Machine-learning estimates for real and hypothetical materials (not first-principles results)

* amorphous Al0.81Si0.19O1.595: ML-DFT-r2SCAN (remark: a learned potential made the glass) energy of formation (E_form) -3.07 eV atom⁻¹